- fcc cobalt, isolated Ti solute atom: ML-r2SCAN solution energy relative to the elemental solute -0.8 eV
- I4/mmm Pt2Si(100) on F-43m GaP(100): ML-r²SCAN+rVV10 with HSE06 band edges (remark: this method failed a lab check) electron injection barrier 1.5 eV
- (101̄)-oriented Zn₄Al₆TiGe₃N₁₄ surface in P2₁, monoclinic, from the bulk band edges: ML-r2SCAN E_vac − E_VBM 6.0 eV
- AlHg₂AgS₄ in I4̄2m, tetragonal: ML-r2SCAN electronic part of the relative permittivity at the r²SCAN level 7.0
- (011)-oriented Co₂CaO₄ surface in Cmcm, orthorhombic: an ML model of the study of adsorption in HSE06+D4 (starting from r²SCAN's structures) H adsorption energy (HSE06+D4) -1.9 eV
- InₓAl₁₋ₓP (x = 0.5625)–In₀.₄₃₇₅Al₀.₅₆₂₅As₀.₇₅P₀.₂₅ heterointerface, coherently strained to (001)-oriented GaP: ML-HSE06 with spin–orbit coupling (remark: this method failed a lab check) CBM of the second layer relative to the first layer 0.0 eV
- Sc3In on InGaP2(001): ML-r2SCAN interfacial energy γ -1.8 J/m²
- Ba2Al3CuSi2 in P3m1: ML-r2SCAN estimated band gap 0.0 eV
- Na₃GaS₃ in P312, trigonal, neutral vacancy on the Na sublattice, Na-rich regime: ML-r²SCAN+rVV10 defect formation energy 3.3 eV
- MoS₂ monolayer in contact with AuIn₂(111): ML-r²SCAN+rVV10 with HSE06 band edges (remark: this method failed a lab check) electron injection barrier 0.4 eV
- La2ThS5 in Pnma, Th vacancy, in the growth that favours it most: ML-r²SCAN+rVV10 with HSE06 band edges (remark: further charges may be stable) ΔHf (EF = E_VBM + Eg/2) 2.3 eV
- SiO₂/HfO₂ (amorphous, oxide dipole layer with Sc/Tc = 50/50): ML-r2SCAN (remark: a learned potential made the glass; this method failed a lab check; the HfO2 is largely crystalline) threshold voltage shift -0.22 V
- a-As₂₈S₄₀Sb₃₂: ML-r²SCAN+rVV10 (remark: a learned potential made the glass) density 4.4 g/cc
- CaSnO₃–BaZrₓSn₁₋ₓO₃ (x = 0.5) heterointerface, coherently strained to (001)-oriented SrTiO₃: an ML model of a dielectric-dependent hybrid with spin–orbit coupling (remark: this method failed a lab check) VBM of the first layer relative to the second layer -0.2 eV
- Mg in P63/mmc, dilute Ti solute: ML-r2SCAN solution energy relative to the elemental solute 0.8 eV
- (311̄)-oriented Cu₂Sc₆O surface in C2/m, monoclinic: ML-r²SCAN+rVV10 surface formation energy 1.6 J/m²
- a-Ba₀.₃₆Zr₀.₃₂Ti₀.₃₂O₁.₆₄: ML-r²SCAN+rVV10 (remark: a learned potential made the glass) energy of formation ΔEf -3.5 eV per atom
- TiAl₂MgO₆ in P3̄m1, trigonal: ML-r2SCAN bulk modulus B 187 GPa
- ordered Cd₀.₉₃₇₅Zn₀.₀₆₂₅Hf₃N in Fmm2, orthorhombic: ML-r2SCAN G 79 GPa
- RbH2PO4 in Fdd2: ML-r2SCAN G 14 GPa
- Cr(110)–orthorhombic perovskite-type NaTaO₃(120) interface: ML-r²SCAN+rVV10 (remark: this method failed a lab check) work of interfacial separation per unit area 1.7 J/m²
- MnTi on amorphous ZrO2 with 7 O/nm² between them: ML-r2SCAN (remark: a learned potential made the glass; this method failed a lab check) effective work function 3.8 eV
- Nd(OH)2F in P21/m: ML-r²SCAN+rVV10 bulk modulus B 75 GPa
- cubic ZrOS(100) with an orthorhombic Ti₉Se₂(010) overlayer: ML-r²SCAN+rVV10 (remark: this method failed a lab check) interface separation energy 2.2 J/m²